Surrogate-model predictions

Ti$_3$Al (0001)/AuSn$_4$ (001) / ML-estimated r2SCAN+rVV10 / ideal work of separation 2.7 J/m²
Sb$_2$Te (0001)/GeS (100) / ML-estimated r2SCAN+rVV10 (remark: this method failed a lab check: work of separation) / ideal work of separation 0.3 J/m²
Mo$_3$B$_2$ (201)/CrO$_2$ (110) / ML-estimated r2SCAN+rVV10 / ideal work of separation 2.7 J/m²
Pbcn W2C(111) on P4/mmm NbRu(101) / ML-estimated r2SCAN+rVV10 / ideal work of separation 4.8 J/m²
La(111) on Ta2O5(110) (B-type pentoxide structure) / ML-estimated r2SCAN+rVV10 (remark: this method failed a lab check: a work of adhesion's change between two substrates) / ideal work of separation 2.4 J/m²
Ce(111) on Pd2Si(0001) (Fe2P structure) / ML-estimated r2SCAN+rVV10 (remark: this method has passed no lab check, and failed one on pairs that react) / ideal work of separation 3.1 J/m²
rhenium diboride-structured ReB$_2$ (11$\bar{2}$0)/Tl (0001) interface / ML-estimated r2SCAN+rVV10 (remark: this method has passed no lab check, and failed one on pairs that react) / ideal work of separation 2 J/m²
Cmcm ZrSi2(021) on Cmcm ZrGe2(010) / ML-estimated r2SCAN+rVV10 / ideal work of separation 2.4 J/m²
I4/m Ti5Te4(100) on Pm-3m Sr3SnO(100) / ML-estimated r2SCAN+rVV10 / ideal work of separation 0.7 J/m²
CaAg (010)/NbGa$_3$ (112) / ML-estimated r2SCAN+rVV10 / ideal work of separation 1.7 J/m²
Ti$_2$InN (0001)/ZrW$_2$ (110) / ML-estimated r2SCAN+rVV10 / ideal work of separation 4.4 J/m²
Pm-3m YbPd(110) on Pnma La2TiO5(001) / ML-estimated r2SCAN+rVV10 (remark: this method failed a lab check: work of separation) / ideal work of separation 1.5 J/m²